Estimates for ideal, clean interfaces

- tetragonal HfH2(101)/orthorhombic BiGaO3(010) interface: ML-r²SCAN+rVV10 (remark: this method failed a lab check: work of separation) W_sep 0.34 J m⁻²